Machine-learning estimates for materials that may not exist (not calculations)

Fm-3m LiI(110) on I4/mmm SrO2(001) | ML-r²SCAN+rVV10 with HSE06 band edges | valence-band offset (LiI minus SrO2): 0.69 eV